Machine-learning estimates, not calculations

When PaAs(100) grown on molybdenum phosphide (0001) is calculated with ML-estimated r2SCAN+rVV10, the ideal work of separation (W_sep) is 3.94 J m-2. We ran ML-estimated r2SCAN+rVV10 on titanium diselenide (0001) grown on SrPd5(11-21) and found that its ideal work of separation (W_sep) is 1.54 J m-2. We ran ML-estimated r2SCAN+rVV10 on scandium dodecaboride (110) grown on vanadium dihydride (111) and found that its ideal work of separation (W_sep) is 2.78 J m-2. When Cu2SnTe3(010) grown on silicon(111) is calculated with ML-estimated r2SCAN+rVV10 (remark: this method failed a lab check: work of separation), the ideal work of separation (W_sep) is 1.5 J m-2. We ran ML-estimated r2SCAN+rVV10 on nickel(II) sulfide (11-20) grown on strontium cyanamide (01-12) (remark: this method failed a lab check: work of separation) and found that its ideal work of separation (W_sep) is 0.75 J m-2. When holmium nitride (100) grown on strontium molybdate (001) is calculated with ML-estimated r2SCAN+rVV10, the ideal work of separation (W_sep) is 0.73 J m-2. We ran ML-estimated r2SCAN+rVV10 on VNi3(101) grown on gold(110) and found that its ideal work of separation (W_sep) is 4.24 J m-2. When a film of sodium(110) on FeSi-structured rhodium silicide (110) is calculated with ML-estimated r2SCAN+rVV10 (remark: this method has passed no lab check, and failed one on pairs that react), the separation work is 1.59 J m-2. We ran ML-estimated r2SCAN+rVV10 on zirconium(10-10) grown on niobium carbide (100) and found that its ideal work of separation (W_sep) is 3.63 J m-2. We ran ML-estimated r2SCAN+rVV10 on hafnium disilicide (010) grown on lithium(110) and found that its ideal work of separation (W_sep) is 2.36 J m-2. We ran ML-estimated r2SCAN+rVV10 on lithium hydride (100) grown on ruthenium ditelluride (100) and found that its ideal work of separation (W_sep) is 0.36 J m-2. We ran ML-estimated r2SCAN+rVV10 on I4/mcm Ta2Ni(110) on P-3m1 Sc2C(0001) and found that its ideal work of separation (W_sep) is 3.33 J m-2. We ran ML-estimated r2SCAN+rVV10 on scandium monogermanide (010) grown on TbHg(110) and found that its ideal work of separation (W_sep) is 1.88 J m-2. When Co2MnSi(110) grown on KHoS2(10-14) is calculated with ML-estimated r2SCAN+rVV10 (remark: this method failed a lab check: work of separation), the ideal work of separation (W_sep) is 1.21 J m-2. When monoclinic molybdenum dioxide (10-1) grown on cobalt disilicide (110) is calculated with ML-estimated r2SCAN+rVV10, the ideal work of separation (W_sep) is 1.95 J m-2. When hexagonal cobalt(0001) grown on CuPN2(110) is calculated with ML-estimated r2SCAN+rVV10 (remark: this method failed a lab check: work of separation), the ideal work of separation (W_sep) is 2.46 J m-2. When P-3m1 PtSe2(0001) on I4/mmm Sr2TiO4(001) is calculated with ML-estimated r2SCAN+rVV10 (remark: this method failed a lab check: work of separation), the ideal work of separation (W_sep) is 0.44 J m-2. We ran ML-estimated r2SCAN+rVV10 on rhodium(111) grown on copper(110) and found that its ideal work of separation (W_sep) is 3.74 J m-2. We ran ML-estimated r2SCAN+rVV10 on hafnium trisulfide (001) grown on monoclinic bismuth vanadate (010) and found that its ideal work of separation (W_sep) is 0.28 J m-2. We ran ML-estimated r2SCAN+rVV10 on nickel antimonide (10-11) grown on zirconium diboride (0001) and found that its ideal work of separation (W_sep) is 3.69 J m-2. When P-3m1 PtTe2(0001) on P6/mmm LaZn5(0001) is calculated with ML-estimated r2SCAN+rVV10, the ideal work of separation (W_sep) is 1.17 J m-2. When scandium nitride (100) grown on cubic cadmium sulfide (110) is calculated with ML-estimated r2SCAN+rVV10, the ideal work of separation (W_sep) is 0.54 J m-2. When P-3m1 Ta2C(0001) on Fd-3m LaRh2(110) is calculated with ML-estimated r2SCAN+rVV10, the ideal work of separation (W_sep) is 4.6 J m-2. We ran ML-estimated r2SCAN+rVV10 on a film of gold(111) on MnP-structured nickel germanide (210) (remark: this method has passed no lab check, and failed one on pairs that react) and found that its separation work is 2.09 J m-2. We ran ML-estimated r2SCAN+rVV10 on Pm-3m TiIr3(110) on Pm-3m HoTl(110) and found that its ideal work of separation (W_sep) is 4.4 J m-2. We ran ML-estimated r2SCAN+rVV10 on iron platinum (100) grown on copper dialuminide (101) and found that its ideal work of separation (W_sep) is 3.82 J m-2. We ran ML-estimated r2SCAN+rVV10 on zirconium disilicide (001) grown on silver(100) and found that its ideal work of separation (W_sep) is 2.09 J m-2. When MgAu(110) grown on CuAu(001) is calculated with ML-estimated r2SCAN+rVV10, the ideal work of separation (W_sep) is 2.62 J m-2. We ran ML-estimated r2SCAN+rVV10 on Pm-3m ScPt3(111) on F-43m GaAs(110) (remark: this method failed a lab check: work of separation) and found that its ideal work of separation (W_sep) is 2.13 J m-2. We ran ML-estimated r2SCAN+rVV10 on gold(111) grown on strontium metaantimonate (10-12) (remark: this method failed a lab check: work of separation) and found that its ideal work of separation (W_sep) is 0.74 J m-2. When thorium(100) grown on lanthanum tristannide (111) is calculated with ML-estimated r2SCAN+rVV10, the ideal work of separation (W_sep) is 2.14 J m-2. When SrMg2N2(0001) grown on copper indium oxide (01-12) is calculated with ML-estimated r2SCAN+rVV10, the ideal work of separation (W_sep) is 1.16 J m-2.